Estimated by a model fitted to DFT

{"formula": "HfO2", "sg": "Pca21", "case": "nearest-neighbour pair of the W_Hf substitutional defect and Lu occupying one Hf site", "xc": "ML-estimated HSE06", "remark": "shallow levels aren't counted", "-2/-4 charge-state transition energy above the VBM [eV]": 5.27}